Estimates for ideal, clean interfaces

Compound  Functional  Remark  Work of separation [J/m²]
I4/mcm Ni2B(110) on Pm-3n W(100)  ML-r2SCAN+rVV10  -  5.5
R-3m Pt3Te4(0001) on I4/m Ti5Te4(100)  ML-r2SCAN+rVV10  -  0.3
Mo2N(100) on Co2B(101)  ML-r2SCAN+rVV10  -  3.9
MgRh2O4(110) on LaYO3(100)  ML-r2SCAN+rVV10  -  2.7
Al(110) on BaPbO3(100)  ML-r2SCAN+rVV10  this method failed a lab check: work of separation  4.1
Ccce AuSn4(110) on P4/mmm NbRu(110)  ML-r2SCAN+rVV10  -  2.7
Pm-3m LaZn(110) on Fd-3m La2Hf2O7(110)  ML-r2SCAN+rVV10  this method failed a lab check: work of separation  1.2
PtCoO2(0001) on Ag3PS4(010)  ML-r2SCAN+rVV10  this method failed a lab check: work of separation  2.6
TiB(001) on CuSe2(101)  ML-r2SCAN+rVV10  -  3.9
ThGe(100) on ZrTe(10-10)  ML-r2SCAN+rVV10  -  0.8
Sn(110) on Sr2Ru3O10(100)  ML-r2SCAN+rVV10  -  1.7
Mo3Te4(10-11) on ZnSiN2(010)  ML-r2SCAN+rVV10  this method failed a lab check: work of separation  1
SrSn(111) on 1T'-MoTe2(001)  ML-r2SCAN+rVV10  -  0.8
Al3Sc(111) on a Na2O(110) substrate  ML-r2SCAN+rVV10  this method failed a lab check: a work of adhesion's change between two substrates  1.3
ScPt(110) on KCl(100)  ML-r2SCAN+rVV10  this method failed a lab check: work of separation  0.4
TiTe2(0001) on LaCd(100)  ML-r2SCAN+rVV10  -  1.9
Cu(111) on NdZn(111)  ML-r2SCAN+rVV10  -  2.6
InSe(0001) (P63/mmc) on SiO2(110) (I-42d)  ML-r2SCAN+rVV10  -  0.6
LiTl(110) on Ag2GeO3(001)  ML-r2SCAN+rVV10  this method failed a lab check: work of separation  2.1
Ni3B(010) on Ni2In3(0001)  ML-r2SCAN+rVV10  -  3.2
P6/mmm NbB2(10-11) on R-3m Sb(0001)  ML-r2SCAN+rVV10  -  0.9
P63/mmc Dy(0001) on Fm-3m NiSi2(111)  ML-r2SCAN+rVV10  -  3.6
Th(110) on Ca2Si(011)  ML-r2SCAN+rVV10  this method failed a lab check: work of separation  1.3
HfB12(111) on CoPt(101)  ML-r2SCAN+rVV10  -  5